# Estimates from a network trained on simulations for possibly hypothetical materials (not simulated directly)

1. monoclinic BaCaLaO₆V (space group Pc, no. 7): ML-DFT (r2SCAN) optical dielectric constant calculated with r2SCAN 5.01
2. CdNi on amorphous HfO2: ML-DFT (r2SCAN) (remark: a learned potential made the glass) ideal work of separation with unrelaxed surfaces 0.70 J m-2